Output of a DFT surrogate for real and hypothetical materials:

| compound | symmetry | case | functional | remark | result |
|---|---|---|---|---|---|
| triclinic Ba2Bi2P5IrO3 | P-1, no. 2 | neutral Ba vacancy, under barium-rich conditions | ML-DFT-r2SCAN | - | ΔE_f 6.07 eV |
| triclinic ThGa7S11 | P1, no. 1 | - | ML-DFT-r2SCAN | - | heat of formation -0.96 eV/atom |
| amorphous B46Sr36Si18 oxide | - | - | ML-r²SCAN+rVV10 | a learned potential made the glass | tensile modulus 52.5 GPa |
| Ba9Ti8Mn4Cu3O36 | P-3m1 | - | ML-r²SCAN+U | - | predicted bandgap energy 0.95 eV |
| rhombohedral LuVNi2Sn2 | R3m, no. 160 | - | ML-DFT-r2SCAN | - | ε_∞ (r2SCAN) 24.3 |
| rhombohedral La2CuSb3 | R-3m, no. 166 | - | ML-DFT-r2SCAN | - | G 29.6 GPa |
| tetragonal Zn3MnVN4 | P-4, no. 81 | (001) surface | ML-DFT-r2SCAN | - | surface energy σ 1.16 J/m² |
| hexagonal Sm5SiTe3 | P63/mcm, no. 193 | - | ML-DFT-r2SCAN | 4f levels left out | predicted bandgap energy 0.00 eV |
| orthorhombic titanium monosilicide | Pnma, no. 62 | - | ML-DFT-r2SCAN | - | average linear thermal expansion coefficient at 300 K 8.1 ppm/°C |
| CoSi2(111) contact to single-layer Bi2Se3 | - | - | ML-r²SCAN+rVV10 | - | W_ad (unrelaxed) 0.40 J/m² |
| triclinic C7H9LiO9S | P-1, no. 2 | - | ML-r²SCAN+rVV10 | - | heat of formation -0.84 eV/atom |
| Cu | Fm-3m | dilute Mo solute | ML-DFT-r2SCAN | - | dissolution energy from the elemental solute 2.04 eV |
| orthorhombic Cu2ZnIn2S5 | C2221, no. 20 | (011) surface | ML-r²SCAN+rVV10 | - | ionization energy 5.34 eV |
| tetragonal AcAgOSe | P4/nmm, no. 129 | - | ML-DFT-r2SCAN | - | effective hole mass 0.75 m_e |
| tetragonal La4SiSnB8Ir6 | P4/mmm, no. 123 | - | ML-DFT-r2SCAN | - | compression modulus 166 GPa |
| trigonal Zr7TiN5 | P-31m, no. 162 | - | ML-PBEsol + SOC | - | bulk resistivity at room temperature 62 micro-ohm cm |